AlGa$_3$Sb$_4$ (I$\bar{4}$2m), interstitial Al ($\mathrm{Al_{i}}$) diffusion, ion charge: 3, path: the easiest by ML-r²SCAN on a learned potential's paths -> E$_m$ 0.76 eV
CdTe$_5$Zn$_4$ (R3m), interstitial Zn ($\mathrm{Zn_{i}}$) diffusion, ion charge: 2, path: the easiest by ML-r²SCAN on a learned potential's paths -> E$_m$ 0.59 eV
double perovskite CdO$_6$Sr$_2$W (P2$_1$/c), $\mathrm{V_{Cd}}$ migration, ion charge: 2, path: the easiest by ML-r²SCAN on a learned potential's paths -> E$_m$ 2.24 eV
Bi$_2$S$_3$ (R$\bar{3}$m), $\mathrm{V_{Bi}}$ migration, ion charge: 3, path: the easiest by ML-r²SCAN+rVV10 on a learned potential's paths -> E$_m$ 1.22 eV
AgHfMg (P$\bar{6}$2m), interstitial Ag ($\mathrm{Ag_{i}}$) diffusion, path: the easiest by ML-r²SCAN on a learned potential's paths -> E$_m$ 0.30 eV
AlO$_4$Ta (P2/c), $\mathrm{V_{O}}$ migration, ion charge: -2, path: the easiest by ML-HSE06 on a learned potential's paths -> E$_m$ 1.42 eV
RuC4O4 (Ibam), O migration by the vacancy mechanism, charge: -2, path: the easiest by ML-r²SCAN on a learned potential's paths -> E$_m$ 1.06 eV
CdIn2SnP4 (I-42m), Cd migration by the interstitial mechanism, charge: 1, path: the easiest by ML-HSE06 on a learned potential's paths -> E$_m$ 0.57 eV
Sn$_3$V$_5$ (I4/mcm), $\mathrm{Vac_{V}}$ migration, path: the easiest by ML-r²SCAN on a learned potential's paths -> E$_m$ 1.07 eV
BaBi$_2$O$_6$ (P3c1), interstitial Ba ($\mathrm{Ba_{i}}$) diffusion, ion charge: 2, path: the easiest by ML-r²SCAN on a learned potential's paths -> E$_m$ 0.82 eV
Rb2S3 (Cmc21), Rb migration by the interstitial mechanism, charge: 1, path: the easiest by ML-r²SCAN+rVV10 on a learned potential's paths -> E$_m$ 0.24 eV
AgAlO$_2$ (R$\bar{3}$m), $\mathrm{V_{Ag}}$ migration, ion charge: 1, path: the easiest by ML-HSE06 on a learned potential's paths -> E$_m$ 0.64 eV
Mn2SiO4 (Pnma), Mn migration by the vacancy mechanism, charge: 2, path: the easiest by ML-HSE06 on a learned potential's paths -> E$_m$ 0.76 eV
B$_8$FeGe$_2$Ta$_4$ (Cmcm), $\mathrm{V_{B}}$ migration, path: the easiest by ML-r²SCAN on a learned potential's paths -> E$_m$ 1.30 eV
NiO$_8$Sr$_7$ (P4/mmm), $\mathrm{V_{O}}$ migration, ion charge: -2, path: the easiest by ML-HSE06 on a learned potential's paths -> E$_m$ 1.30 eV
ZnSiN2 (Pna21), Zn migration by the vacancy mechanism, charge: 2, path: the easiest by ML-HSE06 on a learned potential's paths -> E$_m$ 0.84 eV
BaO (Fm$\bar{3}$m), $\mathrm{V_{O}}$ migration, ion charge: -2, path: the easiest by ML-HSE06 on a learned potential's paths -> E$_m$ 0.78 eV
Zr3Pb (Pm-3m), Pb migration by the interstitial mechanism, path: the easiest by ML-r²SCAN on a learned potential's paths -> E$_m$ 0.61 eV
CaCu$_6$Ni$_3$O$_9$Y$_2$ (Pnna), $\mathrm{V_{O}}$ migration, ion charge: -2, path: the easiest by ML-r²SCAN on a learned potential's paths -> E$_m$ 0.85 eV
OY$_5$Zn$_3$ (P6$_3$/mcm), interstitial O ($\mathrm{O_{i}}$) diffusion, path: the easiest by ML-r²SCAN on a learned potential's paths -> E$_m$ 1.13 eV
GeSi (I$\bar{4}$m2), interstitial Si ($\mathrm{Si_{i}}$) diffusion, path: the easiest by ML-r²SCAN on a learned potential's paths -> E$_m$ 0.40 eV
BiO$_3$Rb (Pn$\bar{3}$), interstitial O ($\mathrm{O_{i}}$) diffusion, ion charge: -2, path: the easiest by ML-HSE06 on a learned potential's paths -> E$_m$ 1.08 eV
Sr$_3$Te$_4$Zn (P$\bar{4}$3m), interstitial Te ($\mathrm{Te_{i}}$) diffusion, path: the easiest by ML-r²SCAN+rVV10 on a learned potential's paths -> E$_m$ 0.40 eV
MoW$_2$ (Immm), $\mathrm{V_{Mo}}$ migration, path: the easiest by ML-r²SCAN on a learned potential's paths -> E$_m$ 1.78 eV
CdNb$_2$O$_6$ (C222$_1$), $\mathrm{V_{O}}$ migration, ion charge: -2, path: the easiest by ML-r²SCAN on a learned potential's paths -> E$_m$ 0.91 eV
warwickite-type BMgO$_4$Sc, $\mathrm{V_{Mg}}$ migration, ion charge: 2, path: the easiest by ML-r²SCAN on a learned potential's paths -> E$_m$ 1.34 eV
Er2HfS5 (Pnma), Hf migration by the vacancy mechanism, charge: 2, path: the easiest by ML-HSE06 on a learned potential's paths -> E$_m$ 1.72 eV
Bi$_2$Se$_3$ (R$\bar{3}$m), interstitial Se ($\mathrm{Se_{i}}$) diffusion, path: the easiest by ML-r²SCAN+rVV10 on a learned potential's paths -> E$_m$ 0.66 eV
ErLuO$_4$ (Cm), $\mathrm{V_{O}}$ migration, ion charge: -2, path: the easiest by ML-r²SCAN on a learned potential's paths -> E$_m$ 1.06 eV
Hf11MoN16 (Pa-3), Mo migration by the vacancy mechanism, charge: 2, path: the easiest by ML-r²SCAN on a learned potential's paths -> E$_m$ 3.91 eV
InO$_4$ScZn (R3m), $\mathrm{V_{O}}$ migration, ion charge: -2, path: the easiest by ML-r²SCAN on a learned potential's paths -> E$_m$ 1.09 eV
Fe$_2$O$_3$ (I422), $\mathrm{V_{Fe}}$ migration, ion charge: 3, path: the easiest by ML-r²SCAN on a learned potential's paths -> E$_m$ 1.12 eV